Estimates, from a fitted model

ML-estimated maximum zone-centre phonon frequency [THz]:
CaGe$_{2}$H$_{4}$Cl$_{2}$O$_{4}$ | 67
KYCl$_{4}$ | 8.2
YGaSiO$_{5}$ | 30
Sr2MgTeO6 | 24
Nd$_{3}$Dy$_{4}$Nb$_{3}$O$_{18}$ | 25
CsBPS$_{4}$F | 30
MnAg(SeO4)2 | 29
ErAsO$_{4}$ | 27
VFeNi$_{2}$O$_{6}$ | 24
Sn$_{3}$AsO$_{5}$F | 24
SrBi2MnO5 | 19
Pt$_{0.15}$Ni$_{0.85}$PS$_{3}$ [C2/m] | 18
Rb2NaVO4 | 26
AgTe$_{6}$W$_{6}$ | 7.7
RbSrAs | 4.5
EuY$_{2}$O$_{4}$ | 17
Pr3WBr3O6 | 23
Zn$_{2}$As$_{1.3}$P$_{0.7}$O$_{7}$ | 34
Ca$_{2}$MgGe$_{2}$O$_{7}$ | 25
Si$_{2}$AlAgO$_{6}$ | 33
PrFe$_{3}$N$_{4}$O$_{12}$ | 39
NaSrN [P$\bar{6}$2m] | 11
Na6Sn2O7 | 18